Fd3̄m Si(110) deposited on P2/c Lu₂WO₆(001) / ML-r2SCAN+rVV10 with HSE06 band edges / valence offset (film less substrate): 3.81 eV
Pnma Ca₂GeO₄(101) deposited on I4/mmm Sr₂ZnN₂(001) / ML-r2SCAN+rVV10 with HSE06 band edges / valence offset (film less substrate): -3.68 eV
P3̄m1 MgCl₂(0001) deposited on F4̄3m BP(110) / ML-r2SCAN+rVV10 with HSE06 band edges / valence offset (film less substrate): -3.02 eV
R3̄m CdCN₂(112̄0) deposited on Fm3̄m RbF(100), coincidence cell 2 / ML-r2SCAN+rVV10 with HSE06 band edges / valence offset (film less substrate): 3.36 eV
Pna2₁ CdP₂(010) deposited on P2₁3 RuSi(110) / ML-r2SCAN+rVV10 with HSE06 band edges / valence offset (film less substrate): -0.68 eV
Pnma Ca₃SiO(110) deposited on P4₂/nmc ZrO₂(100) / ML-r2SCAN+rVV10 with HSE06 band edges / valence offset (film less substrate): 4.90 eV
Fm3̄m CeO₂(110) deposited on Pm3̄m BaZrO₃(100) / ML-r2SCAN+rVV10 with HSE06 band edges / valence offset (film less substrate): -0.28 eV
F4̄3m TiNiSn(110) deposited on P3̄m1 Pr₂O₃(0001) / ML-r2SCAN+rVV10 with HSE06 band edges (remark: 4f levels left out) / valence offset (film less substrate): 3.17 eV
P6₃/mmc CuScO₂(112̄0) deposited on Cc Cu₂GeSe₃(010) / ML-r2SCAN+rVV10 with HSE06 band edges / valence offset (film less substrate): -1.20 eV
Fm3̄m Xe(111) deposited on I4₁/a CaZnF₄(001) / ML-r2SCAN+rVV10 with HSE06 band edges / valence offset (film less substrate): 2.27 eV
I4₁/amd TaBO₄(100) deposited on I4₁/amd TbVO₄(100) / ML-r2SCAN+rVV10 with HSE06 band edges (remark: 4f levels left out) / valence offset (film less substrate): 0.43 eV
Cmm2 V₂MoO₈(010) deposited on Immm Na₂PtO₂(001), coincidence cell 2 / ML-r2SCAN+rVV10 with HSE06 band edges / valence offset (film less substrate): -1.22 eV